Nb3O7F [Cmmm]
functional: ML-r2SCAN shifted to the HSE06 gap
ideal PCE at 0.5 μm absorber thickness (direct transitions only): 1 %